Values estimated by a neural network for real and hypothetical materials.

- Hf5Ge4 [P21/c], (100) surface: ML-r2SCAN work function Φ 4.64 eV
- amorphous Si67Ni33 oxynitride with 73% N: ML-r2SCAN with HSE06's shift (remark: a learned potential made the glass; this method failed a lab check) predicted Tauc gap energy ET 3.64 eV